- BaBiO(GaO3) (Pnma), Ba migration by the interstitial mechanism, charge: 2, path: the easiest: ML-HSE06 on a learned potential's paths diffusion energy barrier 0.3 eV
- CdSiP2 (I-42d), Cd migration by the interstitial mechanism, charge: 2, path: the easiest: ML-HSE06 on a learned potential's paths diffusion energy barrier 0.2 eV
- Ba2Mn2OSe2F2 (I4/mmm), F migration by the vacancy mechanism, charge: -1, path: the easiest: ML-r2SCAN on a learned potential's paths diffusion energy barrier 0.5 eV
- zinc gallium tin antimonide (Zn2GaSnSb5) (Pmmn, orthorhombic), migration of the zinc interstitial, path: the easiest: ML-HSE06 on a learned potential's paths diffusion energy barrier 0.5 eV
- ThMo6Se2S6 (P-1, triclinic), migration of the molybdenum interstitial, ion charge: 1, path: the easiest: ML-r2SCAN on a learned potential's paths diffusion energy barrier 1.0 eV
- magnesium tantalum oxide (MgTa4O11) (P6_322, hexagonal), oxygen vacancy hopping, ion charge: -2, path: the easiest: ML-r2SCAN on a learned potential's paths diffusion energy barrier 0.6 eV
- beryllium aluminum platinum nitride (Be4AlPtN5) (P6_322, hexagonal), migration of the beryllium interstitial, ion charge: 2, path: the easiest: ML-HSE06 on a learned potential's paths diffusion energy barrier 0.9 eV
- C17H17BrN2 (P-1), Br migration by the vacancy mechanism, charge: 3, path: the easiest: ML-HSE06 on a learned potential's paths diffusion energy barrier 1.1 eV
- Sr5Si2As6 (Pbam), Sr migration by the vacancy mechanism, charge: 2, path: the easiest: ML-HSE06 on a learned potential's paths diffusion energy barrier 0.7 eV
- Sm2O3 (R-3c), O migration by the interstitial mechanism, charge: 2, path: the easiest: ML-HSE06 on a learned potential's paths diffusion energy barrier 1.2 eV
- Zr-Ru-Pt compound Zr2RuPt5 (Pbam, orthorhombic), platinum vacancy hopping, path: the easiest: ML-r2SCAN on a learned potential's paths diffusion energy barrier 1.9 eV
- silver zinc scandium selenide (AgZnScSe3) (Cm, monoclinic), migration of the silver interstitial, ion charge: 1, path: the easiest: ML-HSE06 on a learned potential's paths diffusion energy barrier 0.2 eV